Compound; Symmetry; Functional; Mass density [g/cm^3]
Hf₂ZrTiCrC₅; P6₃mc, hexagonal; ML-r2SCAN; 8.89